Estimated by a model fitted to DFT

θ-Al2O3, Si_O-V_O pair [-2] | ML-r2SCAN | diffusion barrier 4.32 eV
wurtzite AlN, complex of a vacant Al site and a Na atom at an interstitial site | surrogate HSE06 | binding energy for v_Al(-2) + Na_i(+1) → v_Al–Na_i(-1) 3.04 eV
zinc-blende GaAs [F-43m], B_Ga-F_As complex | ML-estimated HSE06 | neutral complex dissociation energy 0.47 eV
SiC, mobile interstitial Ru in charge state +3, 4H | ML-estimated r2SCAN | migration barrier 2.87 eV
InGaZnO4 [P2/m], Ba on Ga's site next to Sn on In's site, an ordered alloy | ML-HSE06 | binding energy associated with Ba_Ga(-1) + Sn_In(+1) → Ba_Ga–Sn_In(0) 0.37 eV
SiO2 [P3221], +2 state of the Se_O-V_O pair, α-quartz | estimated r2SCAN | migration energy 3.75 eV
rock-salt MgO, nearest-neighbour configuration of the K_Mg substitutional defect and F on the O sublattice | ML-predicted HSE06 | binding energy (positive if they attract) (F_O(+1) + K_Mg(+1) → F_O–K_Mg(+2)) 0.24 eV
C [Fd-3m], first-neighbour pair formed by the Mn interstitial and one P atom in place of a host C atom | surrogate HSE06 (remark: shallow levels aren't counted) | 0/-1 thermodynamic level (from VBM) 5.23 eV
zinc-blende InP, I_P substitution next to O on the P site | estimated HSE06 (remark: shallow levels aren't counted) | energy of the +3/+2 transition above the valence band top 0.59 eV
wurtzite ZnO, interstitial Cr next to interstitial Ni | ML-predicted HSE06 | equilibrium binding energy at the valence band's top -2.07 eV
cuprite Cu2O, Na on the Cu site paired with Te at an O site | ML-HSE06 (remark: shallow levels aren't counted) | transition level above valence band (+3/+2) 0.1 eV
ZnS [F-43m], Ge hopping via vacancies, zinc-blende, on Zn's site, paired with a vacancy of Zn, charge 0 | ML-r2SCAN | hopping barrier for long-range diffusion 1.8 eV
rhombohedral LaAlO3, nitrogen substituting for oxygen paired with a Be_i interstitial | ML-HSE06 (remark: shallow levels aren't counted) | location of ε(+6/+5) above the valence band edge 0.29 eV
ZrO2 [P42/nmc], Zn migration by the vacancy mechanism, tetragonal, on Zr's site, paired with a vacancy of Zr, charge -6 | ML-r2SCAN | energy barrier for diffusion (excluding formation) 2.53 eV
BN [F-43m], interstitial Au atom with charge +1, zinc-blende | ML-r2SCAN | long-range migration barrier 1.67 eV
diamond-cubic Ge [Fd-3m], nearest-neighbor pair of an extra, interstitial Na atom and a C atom at an interstitial site | surrogate HSE06 | neutral-state association energy 0.93 eV
cubic CdTe, complex of Ga on the Cd site and Zr replacing a Cd atom | ML-predicted HSE06 | binding energy (positive if they attract) (Ga_Cd(+1) + Zr_Cd(0) → Ga_Cd–Zr_Cd(+1)) 0.11 eV
wurtzite GaN [P63mc], As on Ga's site next to interstitial N | estimated HSE06 | binding energy for E_F pinned at mid-gap 0.81 eV
wurtzite BeO, single As atom replacing Be paired with the Sc_Be substitutional defect at nearest-neighbour distance | ML-predicted HSE06 | binding energy of the pair in charge state +3 -1.38 eV
ferroelectric orthorhombic HfO2, Lu on the Hf sublattice paired with Si substituting for Hf at nearest-neighbour distance | ML-HSE06 (remark: shallow levels aren't counted) | ε(-2/-3) − E_V 5.21 eV
zinc-blende GaSb, Sc on Ga's site next to Si on Sb's site | estimated HSE06 | reaction energy gain for Sc_Ga(0) + Si_Sb(-1) → Sc_Ga–Si_Sb(-1) 0.08 eV
Hf0.5Zr0.5O2 in hafnia's polar orthorhombic form, with Hf and Zr in alternate (001) planes, nearest-neighbour configuration of substitutional Cu on the Hf site and C substituting for O | ML-estimated HSE06 | binding energy of the pair in charge state -3 1.14 eV
HfSiO4 [I41/amd], first-neighbour pair formed by substitutional Cl on the O site and one Mo atom in place of a host Hf atom | estimated HSE06 | binding energy (positive if they attract) (Cl_O(+1) + Mo_Hf(+1) → Cl_O–Mo_Hf(+2)) -0.09 eV
hexagonal La2O3, single Fe interstitial immediately neighbouring substitutional Sr on the La site | ML-HSE06 (remark: shallow levels aren't counted) | transition level above valence band (+3/+2) 1.01 eV
zinc-blende ZnSe [F-43m], iron atom occupying a zinc site next to a Ga_Se substitution | ML-HSE06 (remark: shallow levels aren't counted) | E_C − ε(+3/+1) 2.31 eV
CuAu-I ordered InGaAs2 [P-4m2], N_i-Na_i complex, an ordered alloy | ML-estimated HSE06 | neutral-state association energy 0.89 eV
SiGe, ordered as zinc blende (the real alloy is random), Pt in place of one Ge atom paired with Sc replacing a Si atom | estimated HSE06 (remark: shallow levels aren't counted) | transition level above valence band (0/-1) 0.41 eV
rutile TiO2 [P42/mnm], Mg on Ti's site next to interstitial K | surrogate HSE06 (remark: shallow levels aren't counted) | thermodynamic +1/-1 level above the valence band 0.43 eV
silicon, Pt replacing a Si atom beside Cl replacing a Si atom | estimated HSE06 | binding energy for Cl_Si(+1) + Pt_Si(0) → Cl_Si–Pt_Si(+1) 1.96 eV
β-Ga2O3, Hf_Ga substitutional defect with the N_i defect as its nearest neighbour | estimated HSE06 (remark: shallow levels aren't counted) | ε(+1/0) above the valence band maximum 2.05 eV
bixbyite In2O3, C_O-S_O complex | estimated HSE06 | binding energy (positive if they attract) (C_O(+4) + S_O(0) → C_O–S_O(+4)) 0.36 eV
2H-WSe<sub>2</sub> [P6<sub>3</sub>/mmc], interstitial H atom neighboring an interstitial vanadium atom | ML-estimated HSE06 | binding energy (Fermi energy at the conduction band edge, positive means attraction) 0.93 eV